Estimated by a model fitted to DFT

- Lu2Ti2O7(100)/SrSe(100) stack: ML-r2SCAN+rVV10 work of interfacial separation 0.5 J/m2
- Ti(10-10)/Ti3InN(100) stack: ML-r2SCAN+rVV10 work of interfacial separation 4.2 J/m2
- V(110)/LaYO3(100) stack: ML-r2SCAN+rVV10 (remark: this method failed a lab check: work of separation) work of interfacial separation 2.34 J/m2
- Sr(001)/AlN(11−20) interface: ML-r2SCAN+rVV10 (remark: this method failed its lab check) work of separation (WoS) 1.24 J/m2